Estimates from a network trained on simulations for real and hypothetical materials (not first-principles results)

When I4/mmm Cs2HgO2(001) on Pnma GdGaO3(001) is calculated with ML-r2SCAN+rVV10 with HSE06 band edges (remark: 4f levels left out), the valence-band edge of Cs2HgO2 above that of GdGaO3 is 2.31 eV.
We ran ML-r2SCAN with HSE06 band edges on NiAl on α-Ga2O3(0001) (remark: this method failed a lab check) and found that its n-type barrier height is 0.06 eV.
When Al0.75Ga0.25As0.625Sb0.375/In0.125Ga0.875As0.75P0.25 on In0.75Ga0.25P(001) is calculated with ML-HSE06 with spin–orbit coupling (remark: this method failed a lab check), the conduction-band edge of In0.125Ga0.875As0.75P0.25 above that of Al0.75Ga0.25As0.625Sb0.375 is -0.49 eV.
We ran ML-DFT-r2SCAN on Cu and Hf on each other's sites in Cu2HfSe3 [C2/m] (charge: 0) and found that its formation energy of a pair of neighbouring anti-site defects is 1.93 eV.
When a neutral silver vacancy (V_{Ag}) in TaAgRb2Te4 [R3] (μ_Ag at the Ag-rich limit) is calculated with ML-DFT-r2SCAN, the formation energy E_f is 1.16 eV.
We ran ML-DFT-r2SCAN on the a-SiO2/a-HfO2 interface with Nb–Gd oxide interlayer (cation ratio 75:25) (remark: a learned potential made the glass; this method failed a lab check; the HfO2 is largely crystalline) and found that its shift in threshold voltage is -0.186 V.
We ran ML-r2SCAN+rVV10 on C4H6ClCuN10 [P2/c] and found that its hole mass is 7.9 m_0.
When InThBaP3 [Cmcm] is calculated with ML-DFT-r2SCAN, the estimated VBM–CBM gap is 1.07 eV.
We ran ML-RPBE on a (10-10)-oriented surface of Ru19Sc5P12 [P-62m] and found that its H adsorption energy (RPBE) is -0.86 eV.
We ran ML-r2SCAN+rVV10 with HSE06 band edges on cubic BaF2(110)/cubic GaN(100) and found that its valence-band edge of BaF2 above that of GaN is -4.73 eV.
We ran ML-r2SCAN with HSE06 band edges on antisite calcium on the sulfur sublattice (Ca_{S}) in CaS (calcium sulfide) [Pmn2_1] (remark: further charges may be stable) and found that its (0/+) level relative to the valence band maximum is 3.07 eV.
When a-Ge14As9B7Se70 is calculated with ML-r2SCAN+rVV10 (remark: a learned potential made the glass), the Young modulus is 14.0 GPa.